1. Li2Y3Ag5Rh3F33 (#2): ML-r²SCAN shifted to the HSE06 gap onset of direct absorption at 1 per μm 1.54 eV
2. Cs2NpSe3 (#12): ML-r²SCAN+rVV10 shifted to the HSE06 gap onset of direct absorption at 1 per μm 2.15 eV
3. Ba7SiN6 (#31): ML-r²SCAN shifted to the HSE06 gap onset of direct absorption at 1 per μm 1.94 eV
4. Na2LaReN4 (I-4): ML-r²SCAN shifted to the HSE06 gap onset of direct absorption at 1 per μm 3.35 eV
5. Sr2CdIrO6 (#225): ML-r²SCAN shifted to the HSE06 gap onset of direct absorption at 1 per μm 2.14 eV
6. Cs2VCl3F (Immm): ML-r²SCAN+U+rVV10 shifted to the HSE06 gap onset of direct absorption at 1 per μm 4.95 eV
7. BaNiCo3O8 (#12): ML-r²SCAN+U shifted to the HSE06 gap onset of direct absorption at 1 per μm 2.15 eV
8. Y7Lu7Bi2O24 (#14): ML-r²SCAN+rVV10 shifted to the HSE06 gap onset of direct absorption at 1 per μm 4.31 eV
9. GdInIr2O6 (#148): ML-r²SCAN+rVV10 shifted to the HSE06 gap onset of direct absorption at 1 per μm 3.05 eV
10. CsRbPtSeS (Imm2): ML-r²SCAN+rVV10 shifted to the HSE06 gap onset of direct absorption at 1 per μm 2.98 eV
11. CoAs2SnO6 (R3): ML-r²SCAN+U shifted to the HSE06 gap onset of direct absorption at 1 per μm 4.08 eV
12. CoZr2O4 (#8): ML-r²SCAN shifted to the HSE06 gap onset of direct absorption at 1 per μm 1.46 eV
13. Ta7V7MoPoO40 (Cm): ML-r²SCAN shifted to the HSE06 gap onset of direct absorption at 1 per μm 3.82 eV
14. Sn28H34N4O4 (#2): ML-r²SCAN+rVV10 shifted to the HSE06 gap onset of direct absorption at 1 per μm 1.74 eV
15. Gd6InSi3Cl9 (#8): ML-r²SCAN+rVV10 shifted to the HSE06 gap onset of direct absorption at 1 per μm 0.83 eV
16. Mo3O8 (#13): ML-r²SCAN+U shifted to the HSE06 gap onset of direct absorption at 1 per μm 1.27 eV
17. Li2TaVS4 (#187): ML-r²SCAN shifted to the HSE06 gap onset of direct absorption at 1 per μm 1.47 eV
18. SrSi(PO4)2 (#15): ML-r²SCAN shifted to the HSE06 gap onset of direct absorption at 1 per μm 8.46 eV
19. C12H8CaAs2O6 (P21/c): ML-r²SCAN+rVV10 shifted to the HSE06 gap onset of direct absorption at 1 per μm 4.31 eV
20. InNiIr2S12 (#2): ML-r²SCAN shifted to the HSE06 gap onset of direct absorption at 1 per μm 1.13 eV
21. K3NaTl2Cl6 (#164): ML-r²SCAN+rVV10 shifted to the HSE06 gap onset of direct absorption at 1 per μm 4.89 eV
22. C5H8VO5 (#14): ML-r²SCAN+rVV10 shifted to the HSE06 gap onset of direct absorption at 1 per μm 3.98 eV
23. Ca3(InH4)3(InO3) (Cmc21): ML-r²SCAN shifted to the HSE06 gap onset of direct absorption at 1 per μm 3.41 eV
24. C3H9Cl3FeSi2O2 (#29): ML-r²SCAN+U+rVV10 shifted to the HSE06 gap onset of direct absorption at 1 per μm 4.75 eV
25. VSi4Se10 (P-421c): ML-r²SCAN+U shifted to the HSE06 gap onset of direct absorption at 1 per μm 1.90 eV
26. BaZnTi2O6 (C2/c): ML-r²SCAN shifted to the HSE06 gap onset of direct absorption at 1 per μm 5.22 eV
27. C3H14F5P (P-1): ML-r²SCAN+rVV10 shifted to the HSE06 gap onset of direct absorption at 1 per μm 8.99 eV
28. LaHICl (#186): ML-r²SCAN+rVV10 shifted to the HSE06 gap onset of direct absorption at 1 per μm 4.57 eV
29. LiWC2O7 (#4): ML-r²SCAN+U shifted to the HSE06 gap onset of direct absorption at 1 per μm 2.37 eV
30. Ra2SrTi2O7 (#139): ML-r²SCAN shifted to the HSE06 gap onset of direct absorption at 1 per μm 3.73 eV
31. NiAu2F8 (#82): ML-r²SCAN shifted to the HSE06 gap onset of direct absorption at 1 per μm 4.03 eV
32. NiCuSbO6 (#163): ML-r²SCAN+U shifted to the HSE06 gap onset of direct absorption at 1 per μm 1.77 eV